Estimated by a model fitted to DFT

cubic antiperovskite Ca3PN(110) on cubic PbTe(110)
functional: estimated r2SCAN+rVV10
ideal work of separation (W_sep): 0.93 J/m2

Pm-3m CoAl(111) on Immm Li2PdO2(011)
functional: estimated r2SCAN+rVV10
remark: this method failed a lab check: work of separation
ideal work of separation (W_sep): 1.56 J/m2

cubic BAs(110) on tetragonal SnO2(101)
functional: estimated r2SCAN+rVV10
ideal work of separation (W_sep): 2.48 J/m2

cubic Si(111) on cubic Na2S(111)
functional: estimated r2SCAN+rVV10
ideal work of separation (W_sep): 0.58 J/m2

cubic ZrN(100) on hexagonal AuSn(10-11)
functional: estimated r2SCAN+rVV10
ideal work of separation (W_sep): 1.62 J/m2

inverse perovskite Ti3AlN(110) on cubic KZnF3(100)
functional: estimated r2SCAN+rVV10
remark: this method failed a lab check: work of separation
ideal work of separation (W_sep): 2.52 J/m2

B1 HoAs(100) on cubic SiGe(110)
functional: estimated r2SCAN+rVV10
remark: this method failed a lab check: work of separation
ideal work of separation (W_sep): 1.22 J/m2

cubic SnTe(111) on rhombohedral CsICl2(12-32)
functional: estimated r2SCAN+rVV10
ideal work of separation (W_sep): 0.21 J/m2

rhombohedral NaNO3(10-14) on cubic CaSe(100)
functional: estimated r2SCAN+rVV10
ideal work of separation (W_sep): 0.34 J/m2

Pd(001) on PdSi(111) (MnP structure)
functional: estimated r2SCAN+rVV10
remark: this method has passed no lab check, and failed one on pairs that react
separation work: 4.05 J/m2

cubic SrTiO3(110) on tetragonal BaO2(001)
functional: estimated r2SCAN+rVV10
ideal work of separation (W_sep): 0.63 J/m2

P21212 Pd7Se4(100) on P63/mmc Sr(0001)
functional: estimated r2SCAN+rVV10
ideal work of separation (W_sep): 2.6 J/m2

tetragonal CoGa3(111) on rutile-type IrO2(100)
functional: estimated r2SCAN+rVV10
ideal work of separation (W_sep): 2.81 J/m2

monoclinic CuAl(10-1) on tetragonal Ti4O5(100)
functional: estimated r2SCAN+rVV10
ideal work of separation (W_sep): 2.06 J/m2

hexagonal PtSb(10-10) on hexagonal Re(10-10)
functional: estimated r2SCAN+rVV10
ideal work of separation (W_sep): 2.88 J/m2

I4/mcm CuAl2(101) on Fm-3m NaH(100)
functional: estimated r2SCAN+rVV10
remark: this method failed a lab check: work of separation
ideal work of separation (W_sep): 0.61 J/m2

orthorhombic NiSi(011) on D0a Cu3Al(100)
functional: estimated r2SCAN+rVV10
ideal work of separation (W_sep): 2.83 J/m2

cubic CoSi(111) on 4H-CdBr2(0001) [4H polytype]
functional: estimated r2SCAN+rVV10
remark: this method failed a lab check: work of separation
ideal work of separation (W_sep): 0.63 J/m2

face-centered cubic Rh(110) on monoclinic TaS3(10-2)
functional: estimated r2SCAN+rVV10
ideal work of separation (W_sep): 2.16 J/m2

cubic NiAl(111) on β-CdUO4(010)
functional: estimated r2SCAN+rVV10
remark: this method failed a lab check: work of separation
ideal work of separation (W_sep): 1.97 J/m2

L12-ordered CuAu3(110) on hexagonal Hf3Al3C5(0001)
functional: estimated r2SCAN+rVV10
ideal work of separation (W_sep): 3.05 J/m2

rhombohedral KYS2(0001) on NaCl-type TbN(100)
functional: estimated r2SCAN+rVV10
ideal work of separation (W_sep): 0.24 J/m2

hexagonal VB2(10-11) on orthorhombic PrScO3(001)
functional: estimated r2SCAN+rVV10
remark: this method failed a lab check: work of separation
ideal work of separation (W_sep): 1.7 J/m2

fcc Cu(100) on cubic InP(110)
functional: estimated r2SCAN+rVV10
remark: this method failed a lab check: work of separation
ideal work of separation (W_sep): 1.73 J/m2